Approximate values from a learned model for materials that may not exist.

According to ML-DFT (r2SCAN), Al$_{5}$GeB$_{2}$ [I4/mcm, tetragonal] has a states at Fermi level of 0.244 per eV per atom.
At the ML-DFT (r2SCAN) level, CaGeSi$_{3}$O$_{9}$ [P-6c2, hexagonal] shows a largest longitudinal g of 7 mV m/N.
At the ML-DFT (r2SCAN) level, RhB (rhodium monoboride) [Imm2, orthorhombic] shows a vibrational free energy (100 K) of 62.8 meV/atom.
At the ML-DFT (r2SCAN) level, Li2CaTeF8 [I-4] shows an electron mass (in the ab plane) of 2.78 m_e.
At the ML-hybrid DFT (HSE06) level, O replacing F in KHF$_{2}$ (potassium acid fluoride) [I4/mcm, tetragonal] (remark: further charges may be stable) shows a transition level below conduction band (0/-1) of 4.52 eV.
According to ML-DFT (r2SCAN), intermetallic ScZn$_{5}$ [Cmcm, orthorhombic] has an interband ε2 (5 eV) of 6.97.
According to ML-DFT (r2SCAN), BaSm$_{2}$MgO$_{5}$ (barium samarium magnesium oxide) [Pnma, orthorhombic] has a highest phonon frequency of 647 cm-1.
At the ML-r2SCAN+U+rVV10 shifted to the HSE06 gap level, MgU$_{2}$Br$_{6}$ (magnesium uranium bromide) [C2/m, monoclinic] shows a direct absorption at 589 nm of 1.8 per μm.
According to ML-r2SCAN+rVV10, RbCuSeS$_{3}$ [P-1, triclinic] has a predicted least direct gap of 1.15 eV.
According to ML-r2SCAN+U shifted to the HSE06 gap, ordered Rb$_{1.5}$K$_{0.5}$MnO$_{4}$ [P-3m1, trigonal] has a birefringence at long wavelengths of 0.047.
According to ML-r2SCAN + SOC, Ti$_{4}$Sn$_{3}$Se$_{2}$O$_{20}$ [R3m, rhombohedral] has a conduction spin splitting of 0.0 meV.
At the ML-r2SCAN+U level, MgSr$_{2}$O$_{6}$ (magnesium strontium oxide) [Pmn2$_{1}$, orthorhombic] shows a zero point energy of 60.5 meV/atom.